Machine-learning estimates, not calculations

We ran surrogate HSE06 on chromium diffusing interstitially in HfO4Zr [Pc] (ordered ferroelectric, charge state 0) and found that its migration barrier is 1.94 eV. We ran surrogate r2SCAN on ruthenium diffusing interstitially in InP (charge state +1) and found that its migration barrier is 0.84 eV. We ran ML-estimated HSE06 on manganese diffusing interstitially in MgO (charge state +1) and found that its migration barrier is 0.66 eV. We ran ML-estimated r2SCAN on ruthenium diffusing interstitially in FOY [R-3m] (rhombohedral, charge state +1) and found that its migration barrier is 2.12 eV.